{"formula": "amorphous Mg56B44 oxynitride with 32% N", "xc": "ML-r²SCAN with HSE06's shift", "remark": "a learned potential made the glass; this method failed a lab check", "predicted Tauc bandgap E_g [eV]": 4.82}
{"formula": "amorphous Si62B30Pb8 oxynitride with 46% N", "xc": "ML-r²SCAN with HSE06's shift", "remark": "a learned potential made the glass; this method failed a lab check", "predicted Tauc bandgap E_g [eV]": 4.44}
{"formula": "a-Ge₀.₈₂Si₀.₁₂As₀.₀₆", "xc": "ML-r²SCAN with HSE06's shift", "remark": "a learned potential made the glass; this method failed a lab check", "predicted Tauc bandgap E_g [eV]": 0.59}
{"formula": "a-Te₀.₄₅Ge₀.₄Sb₀.₁₅", "xc": "ML-r²SCAN with HSE06's shift", "remark": "a learned potential made the glass; this method failed a lab check", "predicted Tauc bandgap E_g [eV]": 0.37}
{"formula": "amorphous silicon barium boron oxynitride (Si₀.₇Ba₀.₂₃B₀.₀₇O₁.₁₁₆N₀.₄₁₃)", "xc": "ML-r²SCAN with HSE06's shift", "remark": "a learned potential made the glass; this method failed a lab check", "predicted Tauc bandgap E_g [eV]": 5.20}
{"formula": "amorphous barium zirconium strontium oxynitride (Ba₀.₄₈Zr₀.₂₇Sr₀.₂₅O₀.₆₂₂N₀.₄₃₂)", "xc": "ML-r²SCAN with HSE06's shift", "remark": "a learned potential made the glass; this method failed a lab check", "predicted Tauc bandgap E_g [eV]": 2.72}
{"formula": "a-Si₀.₇₆P₀.₁₄La₀.₁O₂.₀₂", "xc": "ML-r²SCAN with HSE06's shift", "remark": "a learned potential made the glass; this method failed a lab check", "predicted Tauc bandgap E_g [eV]": 6.81}
{"formula": "amorphous P31Ge38S31", "xc": "ML-r²SCAN with HSE06's shift", "remark": "a learned potential made the glass; this method failed a lab check", "predicted Tauc bandgap E_g [eV]": 0.82}
{"formula": "a-As₀.₅₂S₀.₃Nb₀.₀₉Te₀.₀₉", "xc": "ML-r²SCAN with HSE06's shift", "remark": "a learned potential made the glass; this method failed a lab check", "predicted Tauc bandgap E_g [eV]": 1.11}
{"formula": "amorphous Ba54C29Si13Sr4 oxynitride with 12% N", "xc": "ML-r²SCAN with HSE06's shift", "remark": "a learned potential made the glass; this method failed a lab check", "predicted Tauc bandgap E_g [eV]": 4.48}
{"formula": "a-Nb₀.₅₁Ti₀.₄₂Al₀.₀₇O₂.₂₂", "xc": "ML-r²SCAN with HSE06's shift", "remark": "a learned potential made the glass; this method failed a lab check", "predicted Tauc bandgap E_g [eV]": 4.11}
{"formula": "a-Se₀.₆₃Ge₀.₂₈As₀.₀₉", "xc": "ML-r²SCAN with HSE06's shift", "remark": "a learned potential made the glass; this method failed a lab check", "predicted Tauc bandgap E_g [eV]": 1.55}
{"formula": "a-Sb₀.₄₅Se₀.₃₄Te₀.₂₁", "xc": "ML-r²SCAN with HSE06's shift", "remark": "a learned potential made the glass; this method failed a lab check", "predicted Tauc bandgap E_g [eV]": 0.84}
{"formula": "a-Se₀.₄₅Si₀.₂₆As₀.₁₈Sb₀.₁₁", "xc": "ML-r²SCAN with HSE06's shift", "remark": "a learned potential made the glass; this method failed a lab check", "predicted Tauc bandgap E_g [eV]": 1.52}
{"formula": "amorphous silicon scandium boron lanthanum oxynitride (Si₀.₄₄Sc₀.₂₅B₀.₁₉La₀.₁₂O₀.₇₂₁N₀.₆₆₆)", "xc": "ML-r²SCAN with HSE06's shift", "remark": "a learned potential made the glass; this method failed a lab check", "predicted Tauc bandgap E_g [eV]": 4.32}
{"formula": "a-Te₀.₇₄Se₀.₂₆", "xc": "ML-r²SCAN with HSE06's shift", "remark": "a learned potential made the glass; this method failed a lab check", "predicted Tauc bandgap E_g [eV]": 0.57}